Machine-learning estimates, not calculations

a CoGa₃(100)/Ta₂C(0001) junction was studied in surrogate r2SCAN+rVV10, where its work of separation per unit area equals 3.99 J m-2.